Estimates, from a fitted model

ML-estimated thermal conductivity [W/(m K)]
LiMgTl = 31.9
Fe(SCl)2 = 2.53
Zn0.85Hg0.15S = 2.32
Cs2NaTi0.4Nb0.6Cl6 = 0.57
rhombohedral Rb3Sc2F9 (space group R-3c, rhombohedral) = 1.97
HfNiPb = 5.8
KBi0.6Rh0.4S2 = 1.05
CuBiSeCl2 = 0.82